Estimates, from a fitted model

compound | ML-estimated elastic constant C33 [GPa]
Sc0.26B0.74N | 286
O4RuTi | 432
Bi2S8Sb2Ti | 62
manganese(II) hydride (MnH2) | 157
Yb0.05Tb1.95Ti2Se2O5 | 155
Al4NiS2Sn2 | 129
Sr2GaSbN4 | 190
LiN6 | 31.7
GaN0.1As0.9 (P63mc) | 155
Hf3Si | 226
Pd1.34Ga0.66 | 244
B2Co2LuN | 363
CeMn2S2 | 119
Ca3Ge3TeO11 | 160
B2Mo5Sb | 352
F2 | 11.0
Pt1.19Mn1.81 | 247
F6FeIn | 84
NbSi | 351
Ag2AsGeNa3S6 | 53
TiGe0.1B1.87 | 439
S4TbV | 110
Eu0.9Na0.1 | 21.6
calcium bromide iodide (CaIBr) | 20.1
Cr0.94W0.06O2 | 472